Q: What does ML-r2SCAN give for BaPd2Si2 in I4/mmm?
A: The bulk modulus is 65 GPa.

Q: What does ML-r2SCAN+rVV10 give for the PdSe2(001)/BaSnO3(100) interface, lattice match 2 (remark: this method failed a lab check)?
A: The work of separation is 0.62 J/m².

Task: estimate the ML-r2SCAN+rVV10 with HSE06 band edges result for Y2O3(110)/Sr2TiO4(001).
Answer: valence offset (film less substrate) -0.52 eV

Q: What does ML-r2SCAN+rVV10 give for a-B–C–H (9 at.% B, 62 at.% C and 29 at.% H, ρ = 1.435 g/cm³) (remark: a learned potential made the glass)?
A: The formation energy is 0.22 eV/atom.

Q: What does ML-r2SCAN+rVV10 give for a-AlZrSiOxNy (Al:Zr:Si = 87:7:6, O:N = 94:6) (remark: a learned potential made the glass)?
A: The formation energy is -3.11 eV/atom.

Q: What does ML-r2SCAN give for the (100) surface of Zr5HfC4 in C2/m?
A: The surface energy is 1.61 J/m2.

Q: What does ML-r2SCAN give for Gd2Si4B2Ru in P3m1?
A: The plasma frequency is 2.94 eV.

Task: estimate the ML-HSE06 result for BaGa2O7B2 (0001) in R32, #155 (from the bulk band edges).
Answer: ionization energy 5.30 eV

Task: estimate the ML-r2SCAN with HSE06 band edges result for Sm on a 6H-SiC(0001) substrate (remark: this method failed a lab check; 4f levels left out).
Answer: electron barrier 0.86 eV

Q: What does ML-r2SCAN+rVV10 give for a-Ti0.6Sc0.3Si0.1O1.85 (remark: a learned potential made the glass)?
A: The formation energy is -3.41 eV/atom.

Task: estimate the ML-r2SCAN result for AuAl2 on c-BN(110).
Answer: interface energy 3.30 J/m²

Task: estimate the ML-r2SCAN+rVV10 result for amorphous Cr48Ge28Ti17Zr7 oxide (remark: a learned potential made the glass).
Answer: density 4.07 g/cm³

Q: What does ML-r2SCANh give for LaSbO4 in Pnna, #52?
A: The electronic permittivity is 3.85.

Task: estimate the ML-r2SCAN result for a-Ge0.6Mg0.33Ti0.07O1.67 (remark: a learned potential made the glass).
Answer: formation energy -2.41 eV/atom

Task: estimate the ML-HSE06 result for CuCaPbO3 (10-1) in C2/m, #12 (from the bulk band edges).
Answer: ionization energy 4.81 eV

Task: estimate the ML-r2SCAN result for HfLiCsS3 in P21, #4.
Answer: electronic permittivity by r2SCAN 4.83

Q: What does ML-r2SCAN give for the interface between largely disordered Al3Hf and a-Al2O3, with 4.5 interfacial O atoms per nm² (remark: a learned potential made the glass; this method failed a lab check)?
A: The effective work function is 3.43 eV.

Q: What does ML-HSE06 give for AlZnCuTe3 in Cm, #8?
A: The predicted band gap is 1.80 eV.

Task: estimate the ML-r2SCAN result for the interface between Sc3Si and a-Al2O3 (remark: a learned potential made the glass; this method failed a lab check).
Answer: effective work function 3.41 eV

Q: What does ML-r2SCAN with HSE06 band edges give for LaSi on diamond(111) (remark: this method failed a lab check)?
A: The electron barrier is 3.95 eV.

Q: What does ML-r2SCAN give for Y2CaO6 in P2/c, #13?
A: The mean electron effective mass is 2.18 m_e.

Q: What does ML-r2SCAN+rVV10 give for a-Si–C–N–H (9 at.% Si, 60 at.% C, 4 at.% N and 27 at.% H, ρ = 2.751 g/cm³) (remark: a learned potential made the glass)?
A: The formation energy is 0.29 eV/atom.

Task: estimate the ML-r2SCAN+rVV10 result for K4Ta2VAg2S9 in P-1.
Answer: hole mass 10.2 m_e

Task: estimate the ML-r2SCAN+rVV10 result for a-In9S35Te56 (remark: a learned potential made the glass).
Answer: density 4.93 g/cm³

Q: What does ML-r2SCAN+rVV10 give for AlGaMgS2Se2 in C2, #5?
A: The shear modulus is 21.5 GPa.

Q: What does ML-r2SCAN+rVV10 with HSE06 band edges give for Pnma YScO3(001) on Fm-3m SrF2(110)?
A: The valence offset (film less substrate) is 3.88 eV.

Task: estimate the ML-r2SCAN+rVV10 with HSE06 band edges result for the Tl(0001)/ML MoS2 junction (remark: this method failed a lab check).
Answer: electron barrier 0.22 eV

Q: What does ML-r2SCAN+U give for Pu3Rb5O12 in P-62m, #189 (remark: without LO-TO splitting)?
A: The highest zone-center phonon frequency is 748 cm-1.

Q: What does ML-r2SCAN+rVV10 give for the SrO(100)/ZrS(001) interface (remark: this method failed a lab check)?
A: The work of separation is 0.54 J/m².

Q: What does ML-r2SCAN give for ordered Rb0.5Na0.5Ca3SiAs (001) in P2/m, #10?
A: The ionization energy is 1.73 eV.

Task: estimate the ML-r2SCAN result for MoSnIn4Al3Mg15P2 in P3m1, #156.
Answer: formation energy -0.16 eV/atom

Q: What does ML-HSE06 with spin–orbit coupling give for InAlP (12.5% In)/GaAsP (31.25% P), (001) orientation, at the in-plane lattice constant of In0.1875Al0.8125As (remark: this method failed a lab check)?
A: The hole barrier from the first layer into the second is -0.75 eV.